Estimated by a model fitted to DFT

At the ML-predicted HSE06 level, a nearest-neighbor pair of a Sn atom occupying a C site and Ga at a Si site in 4H-SiC (P63mc) (remark: shallow levels aren't counted) shows a ε(0/-1) referenced to the valence band edge of 1.6 eV. According to ML-estimated HSE06, Nb on Hf's site next to interstitial vanadium (V, which isn't a vacancy) in monoclinic HfO2 (P21/c) (remark: shallow levels aren't counted) has an ε(-/2-) − E$_v$ of 5.16 eV. At the surrogate r2SCAN level, the interstitial Ru atom with charge 0 in wurtzite GaN shows a long-range migration barrier of 1.3 eV. According to ML-predicted HSE06, a complex of Si occupying one Hf site and a single Ga atom replacing Zr at nearest-neighbour separation in HfZrO4 (Pc) (an ordered alloy) has a Fermi-level-dependent binding energy at mid-gap of 0.5 eV. At the estimated HSE06 level, a complex of substitutional Mo on the Ga sublattice and the Ga vacancy in β-Ga2O3 shows a binding energy (positive if they attract) (Fermi level at mid-gap) of 2.94 eV. At the surrogate HSE06 level, the first-neighbour pair formed by In at a site normally held by Al and Ge at a site normally held by Al in α-Al2O3 shows a binding energy of the -3 complex of 0.3 eV. At the ML-estimated HSE06 level, a single Mn interstitial paired with substitutional F on the O site at nearest-neighbour distance in hexagonal La2O3 (P-3m1) shows a stabilization energy of the pair in F_O(+1) + Mn_i(-1) → F_O–Mn_i(0) of 0.42 eV. According to surrogate HSE06, the In-on-Zr substitution immediately neighbouring Sr on the Zr sublattice in monoclinic ZrO2 (remark: shallow levels aren't counted) has a E(-1/-3) − E_VBM of 1.75 eV. At the ML-HSE06 level, the Be-on-In substitution directly beside C at an interstitial site in zinc-blende InP shows a binding energy for all-neutral constituents of 1.99 eV. At the ML-estimated HSE06 level, a Lu_Si substitution beside an aluminum atom occupying a silicon site in alpha-quartz SiO2 (P3221) shows a binding energy (positive if they attract) (Al_Si(0) + Lu_Si(+1) → Al_Si–Lu_Si(+1)) of 1.08 eV. At the ML-predicted HSE06 level, the 1NN complex of the Sc_Si substitutional defect with the Ca-on-Zr substitution in ZrSiO4 (I41/amd) shows a complex binding energy, Ca_Zr(0) + Sc_Si(+1) → Ca_Zr–Sc_Si(+1) of 0.95 eV. At the ML-HSE06 level, one Au atom in place of a host Si atom paired with a single Be interstitial at nearest-neighbour distance in diamond cubic Si (Fd-3m) (remark: shallow levels aren't counted) shows a transition level above valence band (0/-1) of 0.78 eV. At the surrogate HSE06 level, Sc substituting for Mg as a nearest neighbour of a single Ge atom replacing Mg in MgO (Fm-3m) shows a binding energy of the +1 complex of 0.16 eV. According to estimated HSE06, the C_i-Cl_i complex in hafnon, HfSiO4 (remark: shallow levels aren't counted) has an energy of the +5/+3 transition above the valence band top of 1.46 eV. At the ML-predicted HSE06 level, Mg substituting for Ga with the Ca-on-Ga substitution as its nearest neighbour in cubic GaAs (remark: shallow levels aren't counted) shows a ε(0/-1) − E_V of 0.07 eV. According to estimated r2SCAN, Ni interstitial with charge +1 in AlN (P63mc) (wurtzite) has a hopping barrier for long-range diffusion of 1.06 eV. At the ML-predicted HSE06 level, a complex of a Sc_B substitution and a Li interstitial in cubic BN shows a binding energy at E_F = the conduction band's bottom of 1.53 eV. At the ML-predicted r2SCAN level, Zr substituting Ca and migrating via a Ca vacancy, q = 0 in CaF2 (fluorite-type) shows a diffusion barrier of 2.79 eV. At the ML-predicted HSE06 level, Hf on the Ga sublattice directly beside Te on the As sublattice in In0.5Ga0.5As, with In and Ga in alternate (001) planes (the real alloy is mostly random) shows a neutral-state association energy of -0.34 eV. According to surrogate r2SCAN, vanadium migration by the interstitial mechanism in InGaZnO4 (P2/m) (ordered crystalline, charge +2) has a migration barrier of 1.12 eV. According to ML-r2SCAN, Be_Ti with a neighbouring V_Ti in the -6 charge state in TiO2 (anatase) has a rate-limiting migration barrier of 1.72 eV. According to ML-estimated HSE06, the C_O substitutional defect immediately neighbouring the Mn_i defect in ceria (CeO2) (Fm-3m) has a binding energy (attraction positive) for C_O(+4) + Mn_i(+1) → C_O–Mn_i(+5) of 0.46 eV. At the ML-r2SCAN level, mobile interstitial Sn [+4] in YF3 (Pnma) (orthorhombic) shows an energy barrier for diffusion (excluding formation) of 2.13 eV. According to estimated HSE06, C on In's site next to S on O's site in c-In2O3 has a complex binding energy with E_F at mid-gap of 1.5 eV. At the ML-estimated HSE06 level, Mn_i in the +1 charge state in GaP (F-43m) (zinc-blende) shows a migration barrier of 0.58 eV. At the ML-estimated r2SCAN level, Mo interstitial, q = +3 in Ge (diamond-cubic) shows a diffusion barrier of 1.37 eV. At the ML-predicted HSE06 level, N occupying one Te site directly beside the F_i defect in zinc-blende ZnTe shows a binding energy (positive if they attract) (N_Te(-1) + F_i(-1) → N_Te–F_i(-2)) of -0.18 eV. At the ML-HSE06 level, the V_Sn-Cr_i complex in rutile SnO2 (P42/mnm) shows a binding energy (positive if they attract) (v_Sn(0) + Cr_i(+2) → v_Sn–Cr_i(+2)) of 4.12 eV. According to ML-HSE06, Be on Mo's site next to W on Mo's site in 2H-MoS2 (P63/mmc) has a defect-pair binding energy for Be_Mo(-2) + W_Mo(0) → Be_Mo–W_Mo(-2) of -0.1 eV. According to surrogate HSE06, one La atom in place of a host Zn atom in the first coordination shell of a single Ge atom replacing Zn in wurtzite ZnO has a binding energy when E_F lies at mid-gap of -0.77 eV. At the ML-predicted HSE06 level, one Sb atom in place of a host C atom as a nearest neighbour of S at a site normally held by C in diamond shows a binding energy of the neutral pair of 2.86 eV. At the ML-estimated HSE06 level, the Sc_Si-O_i pair in β-Si3N4 (remark: shallow levels aren't counted) shows a charge transition level (0/-1) below the conduction band minimum of 4.91 eV.